formula  space group  system  theory  remark  result
H3O6ScSe3  R3m  -  ML-DFT (r2SCAN)  -  C33 42 GPa
Ba2Ag2In3  C2/m  -  ML-DFT (r2SCAN)  -  B/G 2.60
In3LaPt9  C2/m  -  ML-DFT (r2SCAN)  -  smallest principal Drude plasma energy ħω_p 2.88 eV
N2SnYZr4  P-6m2  -  ML-DFT (r2SCAN)  -  Im ε_inter at ħω = 1.25 eV 26.8
P-4m2 AlGaAs2(112) [zincblende (110)]/R-3m SrCN2(01-12) stack  -  -  ML-r2SCAN+rVV10  -  shortest interatomic distance across the interface 1.95 Å
AuHoIn5Ni6Si4  P2/m  -  ML-DFT (r2SCAN)  -  bulk modulus 122 GPa
Hg4O4S3  Cm  -  ML-r2SCAN shifted to the HSE06 gap  -  n(589 nm) 2.65
Au3In4MgY2  P-4m2  -  ML-DFT (r2SCAN)  -  Im ε_inter at ħω = 0.75 eV 31.9
HfPPt  Pnma  -  ML-DFT (r2SCAN)  -  visible light transmittance of a 10 nm film 25.6 %
amorphous Ba65Ta35 oxide  -  -  ML-r2SCAN with HSE06's shift  a learned potential made the glass; this method failed a lab check  n at 633 nm 1.887
K2Ti2O5  P21/c  at 300 K  ML-DFT (r2SCAN)  -  phonon thermal conductivity (κph) 1.80 W m⁻¹ K⁻¹
Sr2In3Ga3Bi6  C222  -  ML-r2SCAN+rVV10  -  Im ε_inter at ħω = 5 eV 5.37
Zn3Al2Se6  R3  -  ML-DFT (r2SCAN)  -  largest shear piezoelectric strain coefficient 3.24 pC/N
Au2InMg2  P4/mbm  -  ML-DFT (r2SCAN)  -  R(650 nm) 85.1 %
CaCoGa2  Cmcm  -  ML-DFT (r2SCAN)  -  unscreened intraband plasma energy 3.91 eV
C4H6Zn12Cs2I12N2  C2/m  -  ML-r2SCAN+rVV10 shifted to the HSE06 gap  -  Abbe's number 18.7